# Surrogate-model predictions for materials that may not exist

We ran ML-r2SCAN on Y2C on AlGaN2(0001) and found that its interface energy is -1.01 J/m².
When PtCoO2 on 3C-SiC(001) is calculated with ML-r2SCAN, the interface energy is -2.74 J/m².
We ran ML-r2SCAN on an AuGa₂/ZnO(000-1) stack and found that its interface energy is 0.69 J/m².
When a Hf₂Cu/4H-SiC(000-1) stack is calculated with ML-r2SCAN, the interface energy is 0.98 J/m².
We ran ML-r2SCAN on a Zn/GaN(0001) stack and found that its interface energy is 1.11 J/m².
We ran ML-r2SCAN on an ErH₂/AlGaSb₂(001) stack and found that its interface energy is 0.25 J/m².
We ran ML-r2SCAN on NbO on ZnO(0001) and found that its interface energy is -3.16 J/m².
We ran ML-r2SCAN on Re on diamond(110) and found that its interface energy is 4.10 J/m².
When a TiAl₃/BeTe(110) stack is calculated with ML-r2SCAN, the interface energy is 1.10 J/m².
When a PtBi₂/AlP(001) stack is calculated with ML-r2SCAN, the interface energy is 0.91 J/m².
We ran ML-r2SCAN on a Mg₂Er/InAs(110) stack and found that its interface energy is -1.31 J/m².
When Ni4B3 on ZnS(001) is calculated with ML-r2SCAN, the interface energy is 1.54 J/m².
We ran ML-r2SCAN on a Mo₂B/InAs(110) stack and found that its interface energy is 1.64 J/m².
We ran ML-r2SCAN on a Sc₃Si₅/InAlAs₂(110) stack and found that its interface energy is 0.26 J/m².
When YZn12 on O-terminated diamond(110) is calculated with ML-r2SCAN, the interface energy is -0.23 J/m².
We ran ML-r2SCAN on an YPd₃/GaN(10-10) stack and found that its interface energy is 0.93 J/m².
When LaH2 on 4H-SiC(000-1) is calculated with ML-r2SCAN, the interface energy is 1.57 J/m².
We ran ML-r2SCAN on a Ni₂In/4H-SiC(0001) stack and found that its interface energy is 0.71 J/m².
When a PdSb/Si(110) stack, with Se segregation is calculated with ML-r2SCAN, the interface energy is 0.44 J/m².
When Y5Sn3 on Ge(001) is calculated with ML-r2SCAN, the interface energy is -0.48 J/m².
We ran ML-r2SCAN on a Sn/SiGe(001) stack and found that its interface energy is 0.53 J/m².
When an AuZn/ZnO(10-10) stack is calculated with ML-r2SCAN, the interface energy is 0.74 J/m².
When a Nb₃Sb/CdS(0001) stack is calculated with ML-r2SCAN, the interface energy is 0.24 J/m².
When a Ti₄P₃/diamond(001) stack is calculated with ML-r2SCAN, the interface energy is 3.87 J/m².
When WIr3 on Cd2SeTe(001) is calculated with ML-r2SCAN, the interface energy is 1.60 J/m².
We ran ML-r2SCAN on a Zr₃Si₂/CdZnTe₂(110) stack and found that its interface energy is 0.67 J/m².
We ran ML-r2SCAN on a Ca/ZnS(110) stack and found that its interface energy is -4.90 J/m².
We ran ML-r2SCAN on a LaC₂/Si(110) stack, with Li segregation and found that its interface energy is 0.09 J/m².
When W on 6H-SiC(0001) is calculated with ML-r2SCAN, the interface energy is 2.50 J/m².
When a Ti₃Pt₅/InP(110) stack is calculated with ML-r2SCAN, the interface energy is 0.77 J/m².
We ran ML-r2SCAN on a Ta₂Ni/H-terminated diamond(111) stack and found that its interface energy is 1.71 J/m².
We ran ML-r2SCAN on Ti5Sn3 on 6H-SiC(0001) and found that its interface energy is 1.45 J/m².